Machine-learning estimates, not calculations

{"formula": "HfZrO4", "sg": "Pc", "case": "Sr at a site normally held by Zr next to Ti at a site normally held by Zr, an ordered alloy", "xc": "ML-estimated HSE06", "Fermi-level-dependent binding energy at mid-gap [eV]": 0.34}
{"formula": "CaF2", "sg": "Fm-3m", "case": "C on F's site next to a vacancy of Ca", "xc": "ML-HSE06", "neutral binding energy [eV]": 8.8}
{"formula": "monoclinic ZrO2", "case": "nearest-neighbor pair of a Nb_Zr substitution and a Nb_Zr substitution", "xc": "estimated HSE06", "binding energy (positive if they attract) (Nb_Zr(0) + Nb_Zr(0) → Nb_Zr–Nb_Zr(0)) [eV]": 0.12}
{"formula": "zircon-type HfSiO4", "case": "Ag_Si substitution paired with a H interstitial", "xc": "ML-estimated HSE06", "binding energy of the pair in charge state +2 [eV]": 0.36}
{"formula": "wurtzite ZnO", "case": "complex of C at an O site and S substituting for O", "xc": "estimated HSE06", "binding energy (positive if they attract) (Fermi level at the conduction band's bottom) [eV]": 0.24}
{"formula": "tetragonal SrTiO3", "sg": "I4/mcm", "case": "complex of a scandium atom occupying a strontium site and zirconium in place of one strontium atom", "xc": "ML-predicted HSE06", "binding energy for E_F pinned at mid-gap [eV]": 0.03}
{"formula": "3C-SiC", "case": "Pd substituting for C beside N replacing a C atom", "xc": "estimated HSE06", "binding energy (positive if they attract) (Fermi level at mid-gap) [eV]": 0.21}
{"formula": "2H-MoS2", "sg": "P63/mmc", "case": "Zn on the Mo sublattice directly beside substitutional Ti on the Mo site", "xc": "estimated HSE06", "binding energy (positive if they attract) (Fermi level at the conduction band's bottom) [eV]": -1.56}
{"formula": "cubic Y2O3", "sg": "Ia-3", "case": "complex of P occupying one Y site and the Zn-on-Y substitution at nearest-neighbour separation", "xc": "ML-HSE06", "binding energy (positive if they attract) (P_Y(-2) + Zn_Y(-1) → P_Y–Zn_Y(-3)) [eV]": 0.29}
{"formula": "cuprite Cu2O", "case": "Hf_Cu substitutional defect directly beside interstitial Na", "xc": "ML-HSE06", "binding energy (positive if they attract) (Hf_Cu(+1) + Na_i(+1) → Hf_Cu–Na_i(+2)) [eV]": -0.46}
{"formula": "bixbyite In2O3", "sg": "Ia-3", "case": "first-neighbour pair formed by S on the O sublattice and the Hf_In substitutional defect", "xc": "ML-predicted HSE06", "binding energy (Fermi level at mid-gap) [eV]": -0.75}
{"formula": "θ-Al2O3", "case": "C on Al's site next to Hf on Al's site", "xc": "estimated HSE06", "binding energy evaluated at mid-gap [eV]": 0.12}
{"formula": "monoclinic HfO2", "case": "As at a site normally held by Hf as a nearest neighbour of N at a site normally held by O", "xc": "estimated HSE06", "energy released by the reaction As_Hf(+1) + N_O(+4) → As_Hf–N_O(+5) [eV]": 0.25}
{"formula": "wurtzite AlN", "case": "first-neighbour pair formed by the Al vacancy and Se occupying one N site", "xc": "ML-predicted HSE06", "pair binding energy for a Fermi level at mid-gap [eV]": 3.4}
{"formula": "bulk 2H-WS2", "case": "complex of a Ge_W substitution and niobium on the tungsten site", "xc": "ML-estimated HSE06", "reaction energy gain for Ge_W(0) + Nb_W(-1) → Ge_W–Nb_W(-1) [eV]": -0.09}
{"formula": "α-quartz SiO2", "case": "Sn on Si's site next to a vacancy of Si", "xc": "ML-predicted HSE06", "defect-pair binding energy for Sn_Si(0) + v_Si(-1) → Sn_Si–v_Si(-1) [eV]": 2.68}
{"formula": "zinc-blende SiGe", "sg": "F-43m", "case": "complex of a N_Ge substitution and a Ge vacancy, an ordered alloy", "xc": "ML-estimated HSE06", "binding energy associated with N_Ge(-1) + v_Ge(-1) → N_Ge–v_Ge(-2) [eV]": 1.04}
{"formula": "silicon", "case": "Pd occupying one Si site and Cr at an interstitial site side by side", "xc": "surrogate HSE06", "binding energy with the Fermi level at the conduction band's bottom [eV]": 1.35}
{"formula": "cubic Sc2O3", "sg": "Ia-3", "case": "Sb on Sc's site next to a vacancy of Sc", "xc": "ML-predicted HSE06", "binding energy (positive if they attract) (Sb_Sc(+2) + v_Sc(0) → Sb_Sc–v_Sc(+2)) [eV]": 0.65}
{"formula": "β-Ga2O3", "case": "Cl on O's site next to interstitial K", "xc": "estimated HSE06", "binding energy for all-neutral constituents [eV]": -0.37}
{"formula": "InGaZnO4", "sg": "P2/m", "case": "Li on Zn's site next to Zr on Zn's site, an ordered alloy", "xc": "surrogate HSE06", "binding energy (positive if they attract) (Fermi level at the conduction band's bottom) [eV]": 0.9}
{"formula": "hexagonal La2O3", "sg": "P-3m1", "case": "interstitial O paired with interstitial Mn at nearest-neighbour distance", "xc": "ML-estimated HSE06", "pair binding energy (Mn_i(+5) + O_i(0) → Mn_i–O_i(+5)) [eV]": 0.26}
{"formula": "β-Si3N4", "case": "Mg on Si's site next to interstitial Na", "xc": "estimated HSE06", "binding energy (positive if they attract) (between neutral defects) [eV]": 5.69}
{"formula": "orthorhombic Si2N2O", "case": "nitrogen in place of one oxygen atom beside germanium at a silicon site", "xc": "surrogate HSE06", "energy lowering upon pairing, Ge_Si(0) + N_O(+1) + h⁺ → Ge_Si–N_O(+2) [eV]": 0.19}
{"formula": "zinc-blende GaSb", "case": "1NN complex of Nb substituting for Ga with the Ga vacancy", "xc": "surrogate HSE06", "binding energy for all-neutral constituents [eV]": 0.24}
{"formula": "bulk 2H-WSe2", "case": "empty Se lattice site as a nearest neighbour of the Cu-on-W substitution", "xc": "ML-predicted HSE06", "binding energy when E_F lies at the conduction band's bottom [eV]": 0.48}
{"formula": "sphalerite-type CdTe", "case": "Ca_Cd-La_Cd pair", "xc": "surrogate HSE06", "binding energy in the neutral charge state [eV]": 0.02}
{"formula": "cubic diamond (C)", "case": "Au_C-B_C complex", "xc": "ML-predicted HSE06", "binding energy of the complex formed via Au_C(0) + B_C(-1) → Au_C–B_C(-1) [eV]": 1.11}
{"formula": "zinc-blende GaAs", "case": "sulfur replacing an arsenic atom beside lithium at a gallium site", "xc": "ML-estimated HSE06", "binding energy for E_F pinned at mid-gap [eV]": 1.18}
{"formula": "cubic BN", "case": "nearest-neighbour configuration of substitutional S on the N site and Cd on the B sublattice", "xc": "surrogate HSE06", "neutral complex dissociation energy [eV]": 5.27}
{"formula": "wurtzite GaN", "case": "nearest-neighbour configuration of the Hf-on-Ga substitution and F at a site normally held by N", "xc": "ML-HSE06", "binding energy of the pair in charge state +3 [eV]": -1.07}